Task: estimate the ML model of a dielectric-dependent hybrid with spin–orbit coupling result for the KNbO3/PbZr0.25Ti0.75O3 heterojunction, strained to NdScO3 (001) (remark: this method failed a lab check).
Answer: conduction band discontinuity ΔEc (positive if higher in PbZr0.25Ti0.75O3) 0.38 eV

Task: estimate the ML-r2SCAN result for Li3BaHoO4 (space group P-42m).
Answer: average LTC at 300 K excluding isotope scattering, from r2SCAN Boltzmann transport calculations 2.70 W m-1 K-1

Task: estimate the ML-r2SCAN result for Ba3InMg2 (space group P4/mmm).
Answer: estimated bandgap energy 0.00 eV

Task: estimate the ML-HSE06 with spin–orbit coupling result for AlAs0.1875Sb0.8125/In0.875Al0.125As on GaSb(001) (remark: this method failed a lab check).
Answer: valence band discontinuity ΔEv (positive if higher in AlAs0.1875Sb0.8125) 0.14 eV

Q: What does ML-r2SCAN give for amorphous SiO2/HfO2 with an oxide layer of 75% Ag and 25% Ta (remark: a learned potential made the glass; this method failed a lab check; the HfO2 is largely crystalline)?
A: The Vth shift is -0.857 V.

Q: What does ML-r2SCAN give for (HfH4)2Ge7O15 (space group Imm2)?
A: The average electron effective mass is 2.06 m_e.

Task: estimate the ML-r2SCAN result for Na2Sr10Al3Zn6 (space group P4mm).
Answer: plasma energy 2.87 eV

Q: What does ML-r2SCAN with HSE06 band edges give for N on the Si site in osmium sesquisilicide (Os2Si3) (space group Pbcn) (remark: further charges may be stable)?
A: The (+/0) donor level above the valence band is 0.74 eV.